Estimates, from a fitted model

# ML-estimated characteristic Debye temperature [kelvins]; ML-estimated mean atomic volume [Å³]; ML-estimated T_m [K]
chromium vanadium oxide Cr0.2V0.8O2 511 12.0 1551
hafnium iron nitride Hf3FeN 316 15.8 2151
YPRh 312 17.4 1969
hexagonal tantalum niobium selenide Ta1.02Nb0.01Se2 (P-6m2, no. 187) 201 22 1655
Mn5Sn0.04P0.96B2 582 10.1 1719
manganese scandium telluride Mn1.02Sc0.05Te 202 26 1388
Mo3Co 410 14.4 1964
La-Ir-Sn compound La3Ir4Sn13 239 23 1454
HfSnPt2 191 17.7 2005
As0.27Sb0.84Ir0.63Se 284 21 1402
LaAsS 320 24 1896
CePd2P1.6Ge0.4 270 17.6 1544
nickel tin antimonide Ni4Sn2.75Sb9.25 238 23 937
titanium palladium oxide TiPd2O 266 12.8 1653
thallium chromium oxide TlCrO2 320 13.3 1579
S0.9Se0.1 179 26 373
Sr2CuTe0.42W0.58O6 388 12.5 1827
lanthanum copper silver antimonide LaCu0.2425Ag0.7275Sb2 248 26 1381
Y-Mg-Pb compound YMg2Pb 264 25 1266
MnSiRh2 353 13.1 1666
Ho2Pd2In 218 21 1554
Fe2.54Ba0.1GeTe2 226 19.6 1118
V2P (divanadium phosphide) 570 12.8 2140
Sr3Cr2(GeO4)3 510 12.6 1948
KAsAu4 134 22 959
chromium niobium selenide Cr2Nb3Se2 334 16.7 1741
barium cobalt niobium selenide Ba4Co3NbSe12 200 25 1263
tetragonal Cu2ZnSn0.2Ge0.8S4 (I-4, no. 82) 337 19.0 1289
ScNiW 324 16.0 1740
Fe2Sn3Se3 256 21 1028
P4Pd3O16 414 12.2 1066
BaZn2Bi2 182 30 1099